| Formula | Theory | Remark | n-type Schottky barrier height [eV] |
|---|---|---|---|
| PdSn on ZnTe(110) | ML-r2SCAN with HSE06 band edges | this method failed a lab check | 1.22 |
| SrGe deposited on β-Ga2O3(001) | ML-r2SCAN with HSE06 band edges | this method failed a lab check | -0.14 |
| Nb3Pt deposited on CdSe(000-1) | ML-r2SCAN with HSE06 band edges | this method failed a lab check | 0.20 |
| Ti3Pd5 deposited on diamond(100) | ML-r2SCAN with HSE06 band edges | this method failed a lab check | 3.93 |